# Machine-learning estimates for known or invented materials (not calculations)

ErMg(100)/MgGeP<sub>2</sub>(101) contact
functional: ML-r²SCAN+rVV10 with HSE06 band edges
remark: this method failed a lab check; 4f levels left out
Φ<sub>Bn</sub>: 0.6 eV

Ca4FAl3 in Pmm2
functional: ML-r²SCAN
bulk modulus B: 39 GPa